Surrogate-model predictions for real and hypothetical materials (not calculations):

β-(AlₓGa₁₋ₓ)₂O₃ (x = 0.25)/β-AlₓIn₁₋ₓGaO₃ (x = 0.5) heterojunction (substrate: β-InGaO₃(2̄01))
functional: an ML model of a dielectric-dependent hybrid+SOC
remark: this method failed a lab check
barrier height for holes going from β-Al₀.₅Ga₁.₅O₃ to β-Al₀.₅In₀.₅GaO₃: -0.20 eV

GeSi₂N₄(101̄1) surface (P6₃/m, hexagonal)
functional: ML-r²SCAN
surface energy σ: 2.49 J/m2

NaSc₄CuSi₅Pd₃ (R3m, rhombohedral)
functional: ML-r²SCAN
bulk resistivity at room temperature: 45.7 μΩ-cm

Ca3Ti2O7 (Cmc21), (110) surface
functional: ML-r²SCAN
surface energy σ: 1.12 J/m2

Mn₅Ir₇ (Cmmm, orthorhombic)
functional: ML-r²SCAN
rigidity modulus: 138 GPa

Mg₂BeO₃(110) surface (Imm2, orthorhombic), from the bulk band edges
functional: ML-r²SCAN
VBM depth below vacuum: 5.71 eV

Si8Po8S7O (P21/m), at 300 K
functional: ML-r2SCAN+rVV10
lattice thermal conductivity without isotope scattering: 1.21 W m-1 K-1

amorphous SiO2/HfO2 with an oxide layer of 75% Ta and 25% B
functional: ML-r²SCAN
remark: a learned potential made the glass; this method failed a lab check; the HfO2 is largely crystalline
change in threshold voltage: -0.211 V

SO3 (P21/c)
functional: ML-r²SCAN
electronic part of the relative permittivity at the r²SCAN level: 2.39

BaGa₄Se₇ (Pc, monoclinic)
functional: ML-r2SCAN and r2SCAN+rVV10
static k value: 13.6

SrGeTeO₆(112̄0) on sodium chloride (100)
functional: ML-r2SCAN+rVV10 with HSE06 band edges
barrier height for holes going from SrGeTeO₆ to NaCl: -0.65 eV

LaIr2 on InAs(110)
functional: ML-r²SCAN
interfacial energy σ: 0.15 J/m2

Pt3Sn(111) on MgO(110) (rock salt structure)
functional: ML-r2SCAN+rVV10 with HSE06 band edges
n-SBH: 3.46 eV

InₓGa₁₋ₓAs (x = 0.5)/gallium arsenide heterojunction (substrate: GaAs(001))
functional: ML-HSE06+SOC
remark: this method failed a lab check
barrier height for electrons going from In₀.₅Ga₀.₅As to GaAs: 0.35 eV

SrC₃(101̄1) surface (P6₃/mmc, hexagonal)
functional: ML-PBEsol
work function Φ: 2.77 eV

PtGa₂/silicon(110) stack, with Pt segregation
functional: ML-r2SCAN with HSE06 band edges
remark: this method failed a lab check
n-SBH: 0.72 eV